These calculated values have been blurred a little, so none is exact

monoclinic HfO2, nearest-neighbor pair of a Ta_Hf substitution and N in place of one O atom
functional: approximate HSE06
remark: N_O–Ta_Hf(+6) has rearranged away from the named sites; N_O–Ta_Hf(+6) may not be converged; N_O(+5) may not be converged
binding energy of the +6 complex: -1.58 eV

α-quartz SiO2, Ge occupying one Si site adjacent to one F atom in an interstitial position
functional: approximate HSE06
remark: Ge_Si–F_i(+1) can rearrange into a lower defect; Ge_Si–F_i can rearrange into a lower defect; F_i(+1) can rearrange into a lower defect; F_i can rearrange into a lower defect
binding energy for Ge_Si(0) + F_i(+1) → Ge_Si–F_i(+1): 0.1 eV